Surrogate-model predictions

a film of rhombohedral KDyS2(10-11) on hexagonal LiNbO2(0001) was studied in ML-estimated r2SCAN+rVV10, where its work of separation (WoS) equals 0.9 J m-2. Within ML-estimated r2SCAN+rVV10, a film of cubic NdPt2(100) on orthorhombic CuTe(001) is found to have a work of separation (WoS) of 1.4 J m-2. Within ML-estimated r2SCAN+rVV10, a film of orthorhombic BaPdS2(110) on SiC(111)B (F-43m) is found to have a work of separation (WoS) of 1.3 J m-2. Within ML-estimated r2SCAN+rVV10, a film of hexagonal C(0001) on tetragonal CoPt(001) is found to have a work of separation (WoS) of 0.8 J m-2. Within ML-estimated r2SCAN+rVV10, Fm-3m LaMg3(100) on Fm-3m Cu(111) is found to have a work of separation (WoS) of 2.3 J m-2. Within ML-estimated r2SCAN+rVV10, a film of orthorhombic Sr2Nb2O7(010) on orthorhombic InGaN2(100) [wurtzite (11-20)] is found to have a work of separation (WoS) of 0.8 J m-2. Within ML-estimated r2SCAN+rVV10, a film of orthorhombic Nb2B3(010) on orthorhombic GaO2H(100) (remark: this method failed a lab check: work of separation) is found to have a work of separation (WoS) of 1.8 J m-2. a film of cubic YZn(110) on cubic Au(110) was studied in ML-estimated r2SCAN+rVV10, where its work of separation (WoS) equals 3.2 J m-2. Within ML-estimated r2SCAN+rVV10, a film of orthorhombic ScGe2(010) on orthorhombic TiSi(001) is found to have a work of separation (WoS) of 2.4 J m-2. a film of orthorhombic InS(100) on orthorhombic LaCrO3(100) was studied in ML-estimated r2SCAN+rVV10, where its work of separation (WoS) equals 0.9 J m-2. Within ML-estimated r2SCAN+rVV10, P63/mmc MoTe2(0001) on R-3m Ba2NF(01-12) is found to have a work of separation (WoS) of 0.4 J m-2. Within ML-estimated r2SCAN+rVV10, a film of hexagonal Pt2Ge(11-21) on tetragonal Hf5Te4(110) is found to have a work of separation (WoS) of 2 J m-2. Within ML-estimated r2SCAN+rVV10, a film of hexagonal ScB2(11-20) on cubic SrMnO3(100) (remark: this method failed a lab check: work of separation) is found to have a work of separation (WoS) of 3.8 J m-2. a film of W(100) (Im-3m) on rhombohedral RbLaO2(0001) was studied in ML-estimated r2SCAN+rVV10 (remark: this method failed a lab check: work of separation), where its work of separation (WoS) equals 0.4 J m-2. a film of tetragonal YPO4(100) on orthorhombic CaH2(001) was studied in ML-estimated r2SCAN+rVV10, where its work of separation (WoS) equals 1.3 J m-2. Within ML-estimated r2SCAN+rVV10, a Re(0001)/PbF2(110) stack (remark: this method failed a lab check: a work of adhesion's change between two substrates) is found to have an interfacial cleavage energy of 0.9 J m-2.